Task: estimate the ML-DFT (r2SCAN) result for the (2-1-12) surface plane of ordered Ba0.4Ca0.6H2 (space group P3_212, #153).
Answer: ionization potential (IP) 4.79 eV

Q: What does ML-DFT (r2SCAN) give for ordered Hf0.5Ti0.5Ir3 (space group P4/mmm, #123)?
A: The Drude plasma energy ħΩ_p is 5.72 eV.

Task: estimate the ML-DFT (r2SCAN) result for yttrium ruthenium aluminum carbide (Y2RuAlC) (space group P4/mmm, #123).
Answer: compression modulus 115 GPa

Task: estimate the ML-r2SCAN+D3 result for Se87Ge7Te6 glass (remark: a learned potential made the glass).
Answer: formation energy per atom (ΔE_f) 0.04 eV atom⁻¹

Task: estimate the ML-DFT (r2SCAN) result for non-crystalline Fe64B27Cr9 (remark: a learned potential made the glass).
Answer: formation energy per atom (E_form) 0.04 eV atom⁻¹

Task: estimate the ML-r2SCAN+rVV10 result for the (100) surface plane of CaYCuTeSe2 (space group Cmcm, #63).
Answer: surface energy σ 0.72 J m-2

Q: What does ML-r2SCAN with HSE06 band edges give for a PtZn/CdS(000-1) stack (remark: this method failed a lab check)?
A: The n-type SBH is 0.34 eV.

Q: What does ML-hybrid DFT (HSE06) give for strontium yttrium selenide (SrY2Se4) (space group Cmcm, #63)?
A: The estimated energy band gap is 1.79 eV.

Task: estimate the ML model of the study of adsorption in HSE06+D4 (starting from r2SCAN's structures) result for the (010) surface plane of strontium rhodium boride (SrRh2B5) (space group Immm, #71).
Answer: HSE06-D4 adsorption energy of HCOO -3.08 eV

Task: estimate the ML-r2SCAN+rVV10 with HSE06 band edges result for the NbRuSb(110)/GeS(001) interface, lattice match 3.
Answer: valence band offset E_v(NbRuSb) − E_v(GeS) 0.16 eV

Q: What does ML-r2SCAN+rVV10 give for the (C_S + S_C) defect complex in Hf9Mn2C3S9 (space group P-3m1, #164) (charge: 0)?
A: The energy required to interchange two atoms on nearby lattice sites is 2.27 eV.

Q: What does ML-hybrid DFT (HSE06) give for nickel palladium gold oxide (NiPdAu2O4) (space group C2/m, #12)?
A: The estimated energy band gap is 0.31 eV.